Properties predicted by machine learning for real and hypothetical materials (not calculations).

According to ML-r²SCAN, the (110) surface of V4GaAl (Cmmm) has a surface energy of 2.22 J/m².

At the ML-r²SCAN level, the (100) face of V<sub>2</sub>W<sub>2</sub>Nb<sub>3</sub> (C2/m, #12) shows a surface energy of 2.93 J/m².

According to ML-r²SCAN, the (11-21) face of EuPd<sub>2</sub>Al<sub>3</sub> (P6/mmm, #191) has a surface energy of 1.36 J/m².

According to ML-r²SCAN, the (012) surface of TiPt3Sb5 (P21) has a surface energy of 0.91 J/m².